Estimates for ideal, clean interfaces

P21/m MoTe2(001) on Fm-3m Rb2PbCl6(111); ML-r²SCAN+rVV10 (remark: this method failed a lab check: work of separation); work of separation W<sub>sep</sub>: 0.25 J/m²
body-centered tetragonal In(110)/cubic YZn(111); ML-r²SCAN+rVV10; work of separation W<sub>sep</sub>: 2.15 J/m²
cubic ScSe(100)/monoclinic SrAl<sub>4</sub>O<sub>7</sub>(110); ML-r²SCAN+rVV10 (remark: this method failed a lab check: work of separation); work of separation W<sub>sep</sub>: 1.47 J/m²
cubic LaSn<sub>3</sub>(111)/rhombohedral B<sub>6</sub>P(01-12); ML-r²SCAN+rVV10 (remark: this method failed a lab check: work of separation); work of separation W<sub>sep</sub>: 2.01 J/m²
hexagonal Hf(0001)/tetragonal Mo<sub>2</sub>B(101); ML-r²SCAN+rVV10; work of separation W<sub>sep</sub>: 5.03 J/m²
tetragonal Zr<sub>3</sub>Te(101)/hexagonal YGa<sub>2</sub>(10-11); ML-r²SCAN+rVV10; work of separation W<sub>sep</sub>: 2.29 J/m²
fcc Au(110)/orthorhombic GdAlO<sub>3</sub>(100); ML-r²SCAN+rVV10 (remark: this method failed a lab check: work of separation); work of separation W<sub>sep</sub>: 1.09 J/m²
Ru(0001) on top of Ti<sub>5</sub>Si<sub>3</sub>(10−10); ML-r²SCAN+rVV10 (remark: this method has passed no lab check, and failed one on pairs that react); work of separation W<sub>sep</sub>: 5.51 J/m²
fcc Au(100)/anti-Ruddlesden-Popper Ca<sub>4</sub>P<sub>2</sub>O(001); ML-r²SCAN+rVV10 (remark: this method failed a lab check: work of separation); work of separation W<sub>sep</sub>: 1.46 J/m²
cubic TiW(110) [bcc (110)]/cubic ThN(111); ML-r²SCAN+rVV10; work of separation W<sub>sep</sub>: 3.42 J/m²
chalcopyrite-type CuPN<sub>2</sub>(101)/cubic Ge(100); ML-r²SCAN+rVV10; work of separation W<sub>sep</sub>: 2.12 J/m²
R-3m Bi4Se3(0001) on P63mc CdSe(0001)A; ML-r²SCAN+rVV10 (remark: this method failed a lab check: work of separation); work of separation W<sub>sep</sub>: 0.36 J/m²
Fm-3m RbF(100) on P42/ncm AuBr(001); ML-r²SCAN+rVV10; work of separation W<sub>sep</sub>: 0.16 J/m²
Al(111) on MoN(10−10) (δ-MoN structure); ML-r²SCAN+rVV10 (remark: this method has passed no lab check, and failed one on pairs that react); work of separation W<sub>sep</sub>: 2.22 J/m²
hexagonal VP(10-10)/WC-type MoP(10-10); ML-r²SCAN+rVV10; work of separation W<sub>sep</sub>: 2.93 J/m²
tetragonal InGaSb<sub>2</sub>(001) [zincblende (100)]/stannite Cu<sub>2</sub>CdSnTe<sub>4</sub>(001); ML-r²SCAN+rVV10; work of separation W<sub>sep</sub>: 0.74 J/m²
CsCl-type NdHg(111)/hexagonal Tc(0001); ML-r²SCAN+rVV10; work of separation W<sub>sep</sub>: 3.01 J/m²
bcc Mo(100)/C15 YRh<sub>2</sub>(111); ML-r²SCAN+rVV10; work of separation W<sub>sep</sub>: 3.8 J/m²
tetragonal Y<sub>2</sub>BiO<sub>2</sub>(001)/cubic SnTe(111); ML-r²SCAN+rVV10 (remark: this method failed a lab check: work of separation); work of separation W<sub>sep</sub>: 1.99 J/m²
Pnma LaBO3(101) on Fm-3m Rb2TeCl6(100); ML-r²SCAN+rVV10; work of separation W<sub>sep</sub>: 0.33 J/m²
body-centered tetragonal In(101)/hexagonal LaZn<sub>5</sub>(11-21); ML-r²SCAN+rVV10; work of separation W<sub>sep</sub>: 1.68 J/m²
AlB2-type YSi<sub>2</sub>(10-10)/hexagonal MnAs(10-10); ML-r²SCAN+rVV10; work of separation W<sub>sep</sub>: 1.5 J/m²
orthorhombic ScGe(111)/tetragonal MgF<sub>2</sub>(110); ML-r²SCAN+rVV10 (remark: this method failed a lab check: work of separation); work of separation W<sub>sep</sub>: 0.59 J/m²
orthorhombic V<sub>6</sub>Si<sub>5</sub>(011)/bcc Nb(110); ML-r²SCAN+rVV10; work of separation W<sub>sep</sub>: 4.05 J/m²